Rough figures, taken from calculations and perturbed at random

Within approximate HSE06, Ba on the Hf site next to Sr replacing a Hf atom in monoclinic HfO2 (remark: the host may rearrange around Ba_Hf–Sr_Hf(0); the host may rearrange around Ba_Hf(+1); a lower state of Ba_Hf(+1) may be missing; the host may rearrange around Sr_Hf(+2)) is found to have a binding energy when E_F lies at the host's own trapped hole's level of 0.33 eV.